These calculated values have been blurred a little, so none is exact.

Property: association energy (energy cost of separating the pair) for neutral pair from neutral constituents; system: O substituting for As next to Zn substituting for Ga in cubic gallium monoarsenide; approximate HSE06 hybrid DFT value: about 1.3 eV.
At the approximate HSE06 hybrid DFT level, the metastable (1−/2−) double acceptor level below the conduction band for N substituting for O next to Si substituting for Y in bixbyite yttrium sesquioxide is 0.84 eV.
The short answer is that the approximate r²SCAN+rVV10 with HSE06 band edges barrier height for holes going from MgTe to BP for MgTe(10-10) on a BP(110) substrate is about 0.2 eV.
With approximate r2SCAN meta-GGA, the free energy of grain boundary segregation for Ni alloyed with S (T = 550 K) is about -1.2 eV.
The predicted ΔE_seg (In0.25Ga0.75As bulk → interface) for S incorporated on the As sublattice at the In0.25Ga0.75As-on-GaAs(001) interface (sheet concentration of 1.56×10¹⁴ atoms/cm²), using approximate r2SCAN meta-GGA, is about 0.1 eV.
Density functional theory with approximate HSE06 hybrid DFT puts the energy difference ΔE for Sb-site substitution in the first GaSb atomic layer, measured from the main interface site for C incorporated on the Sb sublattice at the InAs-on-GaSb(001) interface (sheet concentration of 1.33×10¹⁴ atoms/cm²) at 0.0 eV.
The entry for substitutional Ge next to H at an interstitial site in carbon (No. 227) (remark: Ge_C–H_i(0) is lower with its parts further apart) records the approximate HSE06 hybrid DFT (0/1−) acceptor level below the conduction band as 1.06 eV.
Approximate PBE0 puts the (0/1−) acceptor level above the valence band for Si substituting for Hf in hafnium zirconate (No. 7, ordered alloy structure) at 4.88 eV.
For monolayer HfSe2 on Au(110), the unrelaxed work of separation W_sep at the approximate r²SCAN+rVV10 level of theory is 0.70 J m⁻².
Our approximate r2SCAN meta-GGA estimate of the 3D migration energy Em (upper bound) for Cu_i diffusion in rutile tin(IV) oxide (singly positive) is 1.54 eV.
The short answer is that the approximate r2SCAN meta-GGA migration barrier Em in the [0 0 1] direction for Co_i diffusion in rutile tin(IV) oxide (doubly positive, unpaired electrons: 3) is about 0.43 eV.
The short answer is that the approximate r2SCAN meta-GGA partitioning energy (bulk Ge minus bulk Si) for aluminum substituted for germanium or silicon at the interface of Ge grown on Si(110) (sheet concentration of 1.59×10¹⁴ atoms/cm²) is about -0.61 eV.
